Predictions of a model fitted to DFT for known or invented materials (not simulated directly)

Formula  Space group  Functional  Elastic constant (C33) [GPa]
yttrium zinc germanide (Y2ZnGe3)  Cm, No. 8  ML-r2SCAN meta-GGA  146
strontium zinc vanadium oxide (SrZn2V2O8)  P-3, No. 147  ML-r2SCAN meta-GGA  106
C2H8Co3O10S2  P21/c, No. 14  ML-r2SCAN+rVV10  82
BaCaAu2Al2 intermetallic  P-3m1, No. 164  ML-r2SCAN meta-GGA  62
Ca2ZnCu4Ga2  C2/m  ML-r2SCAN meta-GGA  111
CoAuNb intermetallic  Imm2, No. 44  ML-r2SCAN meta-GGA  275
C10H18Ag3B4O16P4  P-1  ML-r2SCAN+rVV10  50
MgCd4SiOF12  P-1, No. 2  ML-r2SCAN meta-GGA  125
Y3MgPd8 intermetallic  R3m, No. 160  ML-r2SCAN meta-GGA  197
Ta2Te2Sn  P4/mbm  ML-r2SCAN meta-GGA  107
VPPdPtO7  Cm, No. 8  ML-r2SCAN+U and HSE06  186
YAg2GaGe  I4mm  ML-r2SCAN meta-GGA  151